Rough figures, taken from calculations and perturbed at random

Crystal; Case; Method; Remark; Result
GaSb; Pd(i) in charge state 0, zinc-blende; approximate r2SCAN; -; migration barrier (in all three dimensions) 0.14 eV
TaN; F_i, WC-type; approximate r2SCAN; In r2SCAN a form with the displaced host atom further from the guest, or the host further rearranged, lies up to 1.2 eV below the lowest compact form; rate-limiting migration barrier (along [0 0 1]) 3.76 eV